1. KTlScCl<sub>5</sub> (space group C2/c, #15): ML-r2SCAN+rVV10 conduction-band effective mass 2.8 m_0
2. amorphous SiO<sub>2</sub>/HfO<sub>2</sub> stack with an oxide layer whose cations are 75% molybdenum and 25% boron: ML-DFT (r2SCAN) (remark: a learned potential made the glass; this method failed a lab check; the HfO2 is largely crystalline) change in threshold voltage -0.229 V
3. junction between Ga<sub>0.1875</sub>Al<sub>0.8125</sub>Sb and GaSb, strained to InAs (001): ML-HSE06+SOC (remark: this method failed a lab check) band offset CBM(GaSb) − CBM(Al<sub>0.8125</sub>Ga<sub>0.1875</sub>Sb) -0.37 eV
4. Pnnm FeSe2(010) on C2/c Ta2O5(100): ML-r2SCAN+rVV10 with HSE06 band edges band offset VBM(FeSe<sub>2</sub>) − VBM(Ta<sub>2</sub>O<sub>5</sub>) 3.18 eV